A fitted model's guesses for possibly hypothetical materials.

* cubic Ba4Ta6O19 [I23]: ML-HSE06 estimated electronic band gap 3.43 eV
* orthorhombic AcY7Te8O4 [Aea2]: ML-GW (G0W0@r2SCAN) estimated electronic band gap 1.91 eV
* RbAl(SO4)2 [P-1]: ML-HSE06 estimated electronic band gap 7.78 eV
* AgCu2O2(SO4)2 [C2/m]: ML-HSE06 estimated electronic band gap 1.22 eV
* tetragonal Ru2Pt9Zn [P4/mmm]: ML-HSE06 estimated electronic band gap 0.00 eV
* Gd2Te2O7 [Fd-3m]: ML-HSE06 estimated electronic band gap 1.78 eV
* monoclinic SrBAsO5 [C2]: ML-GW (G0W0@r2SCAN) estimated electronic band gap 7.07 eV
* hexagonal FrYSeO [P6_3mc]: ML-HSE06 estimated electronic band gap 3.05 eV
* triclinic Mn4VO5 [P-1]: ML-GW (G0W0@r2SCAN) estimated electronic band gap 1.73 eV
* tetragonal SrMoTiP2 [I-4m2]: ML-HSE06 estimated electronic band gap 0.00 eV
* monoclinic CaMg7Zn56Se64 [Cm]: ML-HSE06 estimated electronic band gap 2.39 eV
* triclinic C16H11FO4 [P-1]: ML-HSE06 estimated electronic band gap 3.38 eV
* monoclinic Dy2MoO6 [C2/c]: ML-HSE06 (remark: 4f levels left out) estimated electronic band gap 3.38 eV
* trigonal Ni2Sr4Al3Sb3O18 [P-3m1]: ML-evGW0 estimated electronic band gap 4.19 eV
* cubic Cu3NbS4 [P-43m]: ML-GW (G0W0@r2SCAN) estimated electronic band gap 2.50 eV
* Ti2NiHg3O8 [P-1]: ML-HSE06 estimated electronic band gap 2.44 eV
* tetragonal Sr5SnCu2O10 [I4/mmm]: ML-HSE06 estimated electronic band gap 1.63 eV
* monoclinic C12H32CaO19 [C2]: ML-HSE06 estimated electronic band gap 6.62 eV
* tetragonal Ba6Hg4Ge12Pd9Pt2Rh3 [P-4m2]: ML-HSE06 estimated electronic band gap 0.00 eV
* tetragonal Na2BaCeF8 [I-4m2]: ML-HSE06 estimated electronic band gap 4.64 eV
* triclinic K9Tb3Si12O32F2 [P-1]: ML-HSE06 (remark: 4f levels left out) estimated electronic band gap 6.33 eV
* rhombohedral KLi3BaB6O12 [R-3]: ML-HSE06 estimated electronic band gap 6.76 eV
* tetragonal AgMn2InSe4 [I-42m]: ML-HSE06 estimated electronic band gap 2.02 eV
* triclinic Ta2Te4O13 [P-1]: ML-HSE06 estimated electronic band gap 4.30 eV